Estimated by a model fitted to DFT

## Pb(001)/Nb₂C(011̄2)
estimated r²SCAN+rVV10 results
remark: this method has passed no lab check, and failed one on pairs that react
work of separation W_sep: 2.2 J m⁻²

## Be(101̄1)/Ba₂NF(0001) stack
estimated r²SCAN+rVV10 results
remark: this method failed a lab check: work of separation
work of separation W_sep: 1.1 J m⁻²

## P42/mnm RuO2(100) on P-6m2 ZrTe(10-11)
estimated r²SCAN+rVV10 results
work of separation W_sep: 4.3 J m⁻²

## NdB₆(111)/LiGa(111) stack
estimated r²SCAN+rVV10 results
work of separation W_sep: 1.2 J m⁻²

## Nb₃B₄(101)/ε-GaSe(0001) stack
estimated r²SCAN+rVV10 results
remark: this method failed a lab check: work of separation
work of separation W_sep: 1 J m⁻²

## Pm-3m Ti3AlN(100) on Fm-3m SrO(100)
estimated r²SCAN+rVV10 results
remark: this method failed a lab check: work of separation
work of separation W_sep: 1 J m⁻²

## Pm-3m TiTc(111) on F-43m CdSe(111)A
estimated r²SCAN+rVV10 results
remark: this method failed a lab check: work of separation
work of separation W_sep: 2.6 J m⁻²

## Ag(110)/CoF₂(101) stack
estimated r²SCAN+rVV10 results
remark: this method failed a lab check: work of separation
work of separation W_sep: 0.7 J m⁻²